Surrogate-model predictions

P4/mmm NbRu(101) on Pbam Ti9Se2(010) by ML-r2SCAN+rVV10 → work of separation 3.25 J/m²